ML-r2SCAN+rVV10 with HSE06 band edges predicts that a TaS₂ contact to 1L-α-In₂Se₃ (octahedral In down) (remark: this method failed a lab check) has a Schottky barrier to the conduction band of 0.65 eV.
ML-r2SCAN meta-GGA gives ScIn₃S₆ [P3̄1c] an E_f of -1.07 eV atom⁻¹.
ML-HSE06 hybrid DFT predicts that BaSrRuH₆ [F4̄3m] has an optical dielectric constant of 3.98.
ML-r2SCAN+rVV10 predicts that the PbONH (112̄0) surface [R3m] has an ionization energy of 4.86 eV.
ML-r2SCAN with HSE06 band edges predicts that Zn_Sc in Sr₆ScAl(BO₃)₆ [R3̄] (remark: further charges may be stable) has a transition level ε(1-/0) measured from the VBM of 1.58 eV.
ML-HSE06 + spin-orbit coupling gives GaSb₀.₆₈₇₅As₀.₃₁₂₅/GaSb₀.₃₇₅As₀.₆₂₅ grown on GaAs(001) (remark: this method failed a lab check) a conduction-band edge of GaAs₀.₆₂₅Sb₀.₃₇₅ above that of GaAs₀.₃₁₂₅Sb₀.₆₈₇₅ of -0.08 eV.
ML-r2SCAN with HSE06 band edges predicts that V_As in AlAs [P6₃mc] (remark: further charges may be stable) has a transition level ε(0/1+) measured from the VBM of 1.23 eV.
ML-r2SCAN+rVV10 gives amorphous Hf74Si13Zr13 oxynitride with 50% N (remark: a learned potential made the glass) a density of 8.70 g cm⁻³.
ML-r2SCAN with HSE06 band edges gives Ag vacancy in Ag2CdSnSe4 [I-42m] (in the growth that favours it most) (remark: further charges may be stable) a defect formation energy E^f for a mid-gap Fermi level of 0.41 eV.
ML-r2SCAN meta-GGA predicts that the BaTm₂Se₄ (001) surface [Pnma] has an energy of hydrogen adsorption with the regularized-restored SCAN (r²SCAN) functional of 1.05 eV.
ML-r2SCAN+rVV10 predicts that GaSiSe2 [P-1] has a B0 of 25.5 GPa.
ML-r2SCAN meta-GGA predicts that V dissolved in Co (hcp) at 600 K has a Gibbs free energy of grain boundary segregation of -0.16 eV.
ML-r2SCAN with HSE06 band edges predicts that Na on Be's site in NaBeN [R3m] (remark: further charges may be stable) has a transition level ε(1-/0) measured from the VBM of 1.12 eV.
ML-r2SCAN+rVV10 with HSE06 band edges gives P63/mmc Sr(10-10) on P63mc PbI2(0001) [4H polytype] (remark: this method failed a lab check) a Schottky barrier to the conduction band of 0.19 eV.
ML-r2SCAN+rVV10 predicts that a film of cubic ZnGa₂O₄ (100) on orthorhombic BaCO₃ (100), coincidence cell 2 (remark: this method failed a lab check) has a work of separation W_sep of 1.39 J m⁻².
ML-r2SCAN meta-GGA gives Sr₃Ti deposited on a-ZrO₂ (remark: a learned potential made the glass; this method failed a lab check) an effective work function of 3.55 eV.
ML-r2SCAN meta-GGA gives Mn₂Pd₃Ga [Cmmm] a plasma frequency of 3.35 eV.
ML-HSE06 hybrid DFT gives S on P's site in SnP2 [Pbam] (remark: further charges may be stable) a transition level ε(1-/0) measured from the VBM of 1.28 eV.
ML-r2SCAN meta-GGA gives the V₃Co₄Ge (112̄0) surface [R3̄m] an electron work function of 4.59 eV.
ML-r2SCAN meta-GGA gives Sr₂Cu₂Al₃ [C2/m] a B0 of 55 GPa.
ML-r2SCAN meta-GGA gives Y₁₂Cu₅In [P6̄] a predicted E_gap of 0.00 eV.
ML-r2SCAN+rVV10 predicts that a Bi (0001) coating on NiGe (210) (remark: this method failed a lab check) has a work of separation W_sep of 0.93 J m⁻².
ML-r2SCAN meta-GGA gives Y2Ir4AlSn3 [Cm] a G of 33.1 GPa.
ML-r2SCAN meta-GGA gives ZnTe (110) contacted by ZrTe₃ an interfacial energy γ of 0.53 J m⁻².
ML-r2SCAN+rVV10 gives monolayer WSi2N4 on Pb(110) an unrelaxed W_sep of 0.29 J m⁻².
ML-r2SCAN meta-GGA gives ScAu₃Zn₂ [P3̄m1] an E_f of -0.47 eV atom⁻¹.
ML-r2SCAN+rVV10 gives Sr₃PbCl₈ [I4/mmm] a mh* of 1.79 mₑ.
ML-r2SCAN+rVV10 with HSE06 band edges gives a Ni (001) coating on ZnTiO₃ (0001) a Schottky barrier to the conduction band of 1.80 eV.
ML-r2SCAN with HSE06 band edges gives N on S's site in CdBeS2 [Pna21] (remark: further charges may be stable) a transition level ε(0/1+) measured from the VBM of 0.56 eV.
ML-r2SCAN on a learned potential's paths gives Sc migration by the interstitial mechanism in NiMnSc2O6 [P21/c] (charge: 1, path: the easiest) an activation energy for migration of 1.47 eV.
ML-r2SCAN meta-GGA predicts that Cu₂MnSnSe₂S₂ [Pmn2₁] (temperature: 300) has a r2SCAN-BTE orientationally averaged lattice thermal conductivity at 300 K in the isotopically pure limit of 4.4 W m-1 K-1.
ML-r2SCAN+rVV10 with HSE06 band edges predicts that N on Se's site in Al4SnSe7 [Pc] (remark: further charges may be stable) has a transition level ε(1-/0) measured from the VBM of 0.60 eV.